## Cs3Nd6AsO13 in P1, at 300 K
ML-r2SCAN meta-GGA results
κ_lat without phonon-isotope scattering: 1.90 W/(m K)

## Tl2CrGe3O8 in No. 148, at 300 K
ML-r2SCAN+U results
κ_lat without phonon-isotope scattering: 2.35 W/(m K)

## Ag3Te4C3O11F11 in Cm, at 300 K
ML-r2SCAN meta-GGA results
κ_lat without phonon-isotope scattering: 0.61 W/(m K)

## RbScS2 in No. 194, at 300 K
ML-r2SCAN meta-GGA results
κ_lat without phonon-isotope scattering: 4.7 W/(m K)

## Tl2SnTe3 in P21/c, temperature: 300
ML-r2SCAN+rVV10 results
mean κ_lat at 300 K with no phonon–isotope scattering (r2SCAN phonon BTE): 0.289 W/(m K)

## Ba3BeCu2Ge2Se8 in No. 149
ML-r2SCAN+rVV10 results
mean κ_lat at 300 K with no phonon–isotope scattering (r2SCAN phonon BTE): 0.86 W/(m K)

## Bi4AuSnIr7Se11 in No. 146, temperature: 300
ML-r2SCAN+rVV10 results
mean κ_lat at 300 K with no phonon–isotope scattering (r2SCAN phonon BTE): 1.20 W/(m K)

## Sm2MgSe4 in No. 227, at 300 K
ML-r2SCAN+rVV10 results
κ_lat without phonon-isotope scattering: 4.0 W/(m K)